At the ML-r2SCAN meta-GGA level, the Tl3Si–a-HfO2 interface (remark: a learned potential made the glass; this method failed a lab check) shows an effective work function of 3.86 eV.
At the ML-r²SCAN+rVV10 with HSE06 band edges level, Pm-3m ThTe(110)/Fm-3m SrO(100) (remark: this method failed a lab check) shows an electron barrier of 0.23 eV.
According to ML-r²SCAN+rVV10 with HSE06 band edges, Fm-3m Li2S(110) on Pn-3m SiC2N4(110) has a valence offset (film less substrate) of 0.95 eV.
According to ML-r2SCAN meta-GGA, tetragonal Mg2GaSn in P4/mmm has a plasma frequency of 9.00 eV.
According to ML-r2SCAN meta-GGA, orthorhombic ZnSi5Ir3Pt3 in Cmmm has a shear modulus of 81 GPa.
At the ML-RPBE level, the (0001) surface of Li2MgB4 in R-3m shows an adsorption energy of N by RPBE of 0.51 eV.
At the ML-r2SCAN meta-GGA level, Ba2Zn6FeCu6 in P3m1 (remark: without LO-TO splitting) shows a highest zone-center phonon of 237 cm-1.
At the ML-r2SCAN meta-GGA level, orthorhombic Th18Ni3Bi2P2N12 in Amm2 shows a formation energy of -1.47 eV/atom.
At the ML-r²SCAN+U and HSE06 level, orthorhombic Sr3MnSn2O9 in Aea2 shows an electronic permittivity of 4.56.
At the ML-r2SCAN meta-GGA level, (P,Nd)Ox-inserted amorphous SiO2/HfO2 (inserted cations: 75% P, 25% Nd) (remark: a learned potential made the glass; this method failed a lab check; the HfO2 is largely crystalline) shows a threshold shift of -0.495 V.
At the ML-PBEsol+U level, GdRuO3 perovskite shows an electronic permittivity of 9.9.
At the ML-r²SCAN+rVV10 level, a-Ge–Sb–Te–Se (12 at.% Ge, 10 at.% Sb, 27 at.% Te and 51 at.% Se) (remark: a learned potential made the glass) shows a density of 4.92 g/cm³.
At the ML model of the study of adsorption in HSE06+D4 (starting from r²SCAN+rVV10's structures) level, the (001) surface of Pt4Ag3Ti5 in Cm shows an adsorption energy of O by HSE06+D4 of 0.86 eV.
At the ML-r²SCAN+rVV10 level, a (0 1 0)-oriented orthorhombic ZrTe6Cl6 surface in Pbcm shows an ionization potential of 6.20 eV.
At the ML-r2SCAN meta-GGA level, AlPt2Zn7 in Cmcm shows a shear modulus of 43.8 GPa.
According to ML-r²SCAN+rVV10, monolayer PdSe2 on CoSi2(111) has a unrelaxed work of separation of 2.07 J/m².